At the ML-r2SCAN+rVV10 level, orthorhombic perovskite-type CaTiO3(100) covered by Ag(001) (remark: this method failed a lab check) shows an ideal work of separation (W_sep) of 0.8 J m⁻². At the ML-DFT (r2SCAN) level, TaBeB in I-4m2, #119 shows a formation energy of -0.7 eV/atom. At the ML-DFT (r2SCAN) level, ordered Hf0.5Ti0.5O2 in P4_122, #91 shows an average linear thermal expansivity at T = 300 K of 5 10⁻⁶/K. According to ML-r2SCAN, averaged at 300 K, over all directions, Be4HfN4 in I4/m has an average hole effective mass of 0.9 m_0. According to ML-hybrid DFT (HSE06), Pt5P2Te2 in C2/m, #12 has an estimated band gap of 0.0 eV. According to ML-HSE06+SOC, In0.5Al0.5As/CdS0.4375Se0.5625 on GaSb(001) (remark: this method failed a lab check) has a conduction band discontinuity ΔE_c (positive if higher in CdS0.4375Se0.5625) of -0.3 eV. According to ML-r2SCAN+rVV10 with HSE06 band edges, a N-for-As substitution in CdInAsS in R3m, #160 (remark: further charges may be stable) has a trap level E_t − E_v (0/−) of 1.1 eV. According to ML-r2SCAN on a learned potential's paths, O migration by the vacancy mechanism in Pb4ZrSn3O12 in I4mm (charge: -2, path: the easiest) has a diffusion energy barrier of 0.6 eV. At the ML-r2SCAN+rVV10 level, 2L-FeCrS4 (remark: this method failed a lab check) shows an interfacial work of separation of 0.39 J m⁻². At the ML-DFT (r2SCAN) level, Sr3AgIO7 (100) in Cmcm, #63 shows an ionization potential (IP) of 4.0 eV. According to ML-DFT (r2SCAN), CoV3W2Te12 in P3m1, #156 has a compression modulus of 27 GPa. At the ML-DFT (r2SCAN) level, amorphous Zr69Ni13N12Cu6 (remark: a learned potential made the glass; the modulus is about 15% above a fully relaxed glass's) shows an elastic modulus (E) of 91 GPa.